| formula | symmetry | method | result |
|---|---|---|---|
| CaAg2 | Imma, orthorhombic | ML-DFT (r2SCAN) | direction-averaged coefficient of linear thermal expansion (CLTE) at 300 K 18.4 ppm/°C |
| Ga7BN8 | Cm, monoclinic | ML-DFT (r2SCAN) | direction-averaged coefficient of linear thermal expansion (CLTE) at 300 K 4.4 ppm/°C |
| Ca2CdAs2 | Cmc21 | ML-r²SCAN, quasi-harmonic to first order | average linear CTE at 300 K (r2SCAN) 14.4 ppm/°C |
| Li4AgF5 | R-3m, rhombohedral | ML-r²SCAN, quasi-harmonic to first order | average linear CTE at 300 K (r2SCAN) 35.5 ppm/°C |